# Output of a DFT surrogate for known or invented materials

With ML-r2SCAN+U, we obtain for Rh2Te4O11 [C2/c] a G of 39.5 GPa.
Calculations on Zr4CuAu [P4/mmm] with ML-DFT-r2SCAN yield a G of 46.0 GPa.
Calculations on Ti2Zn2N [P-3m1] with ML-DFT-r2SCAN yield a G of 83 GPa.
With ML-DFT-r2SCAN, we obtain for Cu4Al2GaSi [P-4m2] a G of 46.6 GPa.
With ML-DFT-r2SCAN, we obtain for La2CoNiSb2O2 [P4/nmm] a G of 40.6 GPa.
Calculations on C12H13NO3 [P21] with ML-r2SCAN+rVV10 yield a G of 5.7 GPa.
Calculations on Y6In5P6Ru6C6 [P312] with ML-DFT-r2SCAN yield a G of 58 GPa.
With ML-DFT-r2SCAN, we obtain for Dy2Zr2Sn [P4/mbm] a G of 36.5 GPa.
With ML-DFT-r2SCAN, we obtain for Ta2Nb5 [I4/mmm] a G of 35.7 GPa.
Calculations on MoSeI3 [C2/c] with ML-r2SCAN+U+rVV10 yield a G of 8.1 GPa.
With ML-DFT-r2SCAN, we obtain for Ba2Au3Pb5 [Ibam] a G of 13.8 GPa.
With ML-r2SCAN+rVV10, we obtain for Rh2Si3Ti [P-3m1] a G of 58 GPa.